The numbers that follow are not calculations or measurements: all are machine-learned estimates of what the specified method would give. Some random noise has been added.

ML-r2SCAN+rVV10 interfacial work of separation for TaN-terminated Ta2N(10-11) (ε-Fe2N type) covered first with titanium at a dose of 2.1e14 cm^-2 and then with Au(001) (remark: this method has passed no lab check, and failed one on pairs that react): 2.7 J/m2.
The ML-DFT-r2SCAN solute segregation energy (energy with the dopant at its preferred interface site less that with it in the semiconductor) for an interstitial hydrogen atom at the interface that Si(110) forms with Zr3Cu4Si2 (remark: an idealized interface) is about -1.0 eV.
The ML-DFT-HSE06 functional places the neutral-state binding energy for ML MoTe2 containing a single tungsten atom replacing Te and boron occupying one Te site as nearest neighbours at 0.4 eV.
The ML-DFT-r2SCAN number for the work of separation after relaxation of the Rh(111)/LaAlO3(10-10) (rhombohedral perovskite type) boundary decorated with 6.4 atoms of boron per square nanometre (remark: not checked against measurements) is 1.32 J/m2.
In the ML-DFT-HSE06 description of a vacancy of Ge next to Cu on Ge's site in zinc-blende SiGe (F-43m, an ordered alloy), the pairing energy (neutral defects, > 0 is attractive) is 1.4 eV.
Estimated relaxed film-substrate work of separation for K(110) on TaN-terminated TaN(10-11) (tungsten carbide structure) with manganese at 2.67 monolayer coverage trapped beneath the film (remark: not checked against measurements) (ML-DFT-r2SCAN): 0.9 J/m2.
The trap binding energy (last interstitial only, all species neutral, positive if trapped) obtained with ML-DFT-HSE06 for a vacancy with one C on neighbouring lattice sites in Ge with interstitial carbon attached is 3.3 eV.
According to ML-DFT-r2SCAN, the segregation energy (best interface site versus semiconductor bulk, negative values favour pile-up) for selenium occupying one Si site at the Si(111) face beneath a layer of Mo3P (relaxed from COD 4333614) (remark: an idealized interface) equals about -2.1 eV.
[ML-DFT-HSE06] The pair binding energy (energy released on pairing) for neutral pair from neutral constituents for a pair made of a phosphorus-on-oxygen substitution and zinc at an interstitial site (P_O–Zn_i) in rock-salt magnesium monoxide is 6.6 eV.
The ML-DFT-HSE06 binding energy for neutral defects (positive means attraction) for As on Se's site next to S on Se's site in zinc-blende ZnSe (F-43m) is 0.5 eV.
